Surrogate-model predictions

- monoclinic HfO2 [P21/c], vacancy of Hf next to interstitial Be: surrogate DFT-HSE06 (remark: shallow levels aren't counted) (2+/+) CTL above the VBM 0.92 eV